Calculated results with some random noise added

* polar orthorhombic HfO2 in Pca21, Sr on Hf's site next to Sr on Hf's site: approximate HSE06 pair binding energy (Sr_Hf(0) + Sr_Hf(0) → Sr_Hf–Sr_Hf(0)) 0.19 eV
* wurtzite GaN, Be atom occupying a Ga site paired with O on the N site: approximate HSE06 binding energy of the complex formed via Be_Ga(-1) + O_N(+1) → Be_Ga–O_N(0) 0.76 eV